Estimated by a model fitted to DFT

β-Ga2O3 (C2/m), Sn on Ga's site next to interstitial Ga by estimated HSE06 (remark: shallow levels aren't counted) => transition level below conduction band (+2/0) 0 eV
h-boron nitride, (Fe_{i} + F_{N}) complex by ML-HSE06 (remark: shallow levels aren't counted) => transition level above valence band (+2/+1) 1.51 eV